Output of a DFT surrogate for materials that may not exist

amorphous Ga82In7Sb11 (at.%) was studied in ML-r2SCAN with HSE06's shift (remark: a learned potential made the glass; this method failed a lab check), where its estimated Tauc-plot optical bandgap equals 0.75 eV.
Within ML-r2SCAN with HSE06's shift, amorphous As50Te15Se35 (at.%) (remark: a learned potential made the glass; this method failed a lab check) is found to have an estimated Tauc-plot optical bandgap of 1.11 eV.
Within ML-r2SCAN with HSE06's shift, amorphous HfO2–MgO–La2O3 (78.4 mol% HfO2, 18.6 mol% MgO, 3.1 mol% La2O3) (remark: a learned potential made the glass; this method failed a lab check) is found to have an estimated Tauc-plot optical bandgap of 5.57 eV.
Within ML-r2SCAN with HSE06's shift, amorphous In19As11Te70 (remark: a learned potential made the glass; this method failed a lab check) is found to have an estimated Tauc-plot optical bandgap of 0.75 eV.
amorphous TiO2–ZrO2–La2O3 (47 mol% TiO2, 43.7 mol% ZrO2, 9.3 mol% La2O3) was studied in ML-r2SCAN with HSE06's shift (remark: a learned potential made the glass; this method failed a lab check), where its estimated Tauc-plot optical bandgap equals 4.37 eV.
amorphous Al2O3–CaO–GeO2–SiO2 (40.8 mol% Al2O3, 22.5 mol% CaO, 18.3 mol% GeO2, 18.3 mol% SiO2) was studied in ML-r2SCAN with HSE06's shift (remark: a learned potential made the glass; this method failed a lab check), where its estimated Tauc-plot optical bandgap equals 5.26 eV.
Within ML-r2SCAN with HSE06's shift, amorphous SiO2–HfO2–TiO2 (61 mol% SiO2, 28 mol% HfO2, 11 mol% TiO2) (remark: a learned potential made the glass; this method failed a lab check) is found to have an estimated Tauc-plot optical bandgap of 4.64 eV.
amorphous P8Se73S19 (at.%) was studied in ML-r2SCAN with HSE06's shift (remark: a learned potential made the glass; this method failed a lab check), where its estimated Tauc-plot optical bandgap equals 1.62 eV.
amorphous Si38Sb55S7 (at.%) was studied in ML-r2SCAN with HSE06's shift (remark: a learned potential made the glass; this method failed a lab check), where its estimated Tauc-plot optical bandgap equals 0.37 eV.
Within ML-r2SCAN with HSE06's shift, amorphous Ga2O3–La2O3 (53 mol% Ga2O3, 47 mol% La2O3) (remark: a learned potential made the glass; this method failed a lab check) is found to have an estimated Tauc-plot optical bandgap of 4.64 eV.
amorphous Ge43Zr41Sb16 was studied in ML-r2SCAN with HSE06's shift (remark: a learned potential made the glass; this method failed a lab check), where its estimated Tauc-plot optical bandgap equals 1.97 eV.
Within ML-r2SCAN with HSE06's shift, amorphous CaO–SiO2 (53 mol% CaO, 47 mol% SiO2) (remark: a learned potential made the glass; this method failed a lab check) is found to have an estimated Tauc-plot optical bandgap of 6.14 eV.
amorphous Ta66Ti13Zr13Al8 oxide was studied in ML-r2SCAN with HSE06's shift (remark: a learned potential made the glass; this method failed a lab check), where its estimated Tauc-plot optical bandgap equals 4.51 eV.
Within ML-r2SCAN with HSE06's shift, amorphous HfO2–SiO2–Y2O3 (55.2 mol% HfO2, 34.3 mol% SiO2, 10.5 mol% Y2O3) (remark: a learned potential made the glass; this method failed a lab check) is found to have an estimated Tauc-plot optical bandgap of 5.83 eV.
Within ML-r2SCAN with HSE06's shift, amorphous Si62B17Y11Al10 oxynitride with 39% N (remark: a learned potential made the glass; this method failed a lab check) is found to have an estimated Tauc-plot optical bandgap of 5.00 eV.
Within ML-r2SCAN with HSE06's shift, amorphous Ge30W37Se33 (remark: a learned potential made the glass; this method failed a lab check) is found to have an estimated Tauc-plot optical bandgap of 1.82 eV.
Within ML-r2SCAN with HSE06's shift, amorphous Si0.82Sr0.18O0.22N1.07 (remark: a learned potential made the glass; this method failed a lab check) is found to have an estimated Tauc-plot optical bandgap of 4.45 eV.
amorphous HfO2–TiO2–La2O3 (83.1 mol% HfO2, 14.4 mol% TiO2, 2.6 mol% La2O3) was studied in ML-r2SCAN with HSE06's shift (remark: a learned potential made the glass; this method failed a lab check), where its estimated Tauc-plot optical bandgap equals 4.39 eV.
Within ML-r2SCAN with HSE06's shift, amorphous As27Sb22Se51 (remark: a learned potential made the glass; this method failed a lab check) is found to have an estimated Tauc-plot optical bandgap of 1.28 eV.
amorphous Ti64Cr36 oxide was studied in ML-r2SCAN with HSE06's shift (remark: a learned potential made the glass; this method failed a lab check), where its estimated Tauc-plot optical bandgap equals 3.75 eV.
amorphous Hf89Al11 oxynitride with 50% N was studied in ML-r2SCAN with HSE06's shift (remark: a learned potential made the glass; this method failed a lab check), where its estimated Tauc-plot optical bandgap equals 3.28 eV.
amorphous Y26Se74 (at.%) was studied in ML-r2SCAN with HSE06's shift (remark: a learned potential made the glass; this method failed a lab check), where its estimated Tauc-plot optical bandgap equals 1.85 eV.
amorphous Si18S67Se15 was studied in ML-r2SCAN with HSE06's shift (remark: a learned potential made the glass; this method failed a lab check), where its estimated Tauc-plot optical bandgap equals 2.28 eV.
Within ML-r2SCAN with HSE06's shift, amorphous Si0.55B0.28W0.17O0.87N0.77 (remark: a learned potential made the glass; this method failed a lab check) is found to have an estimated Tauc-plot optical bandgap of 3.73 eV.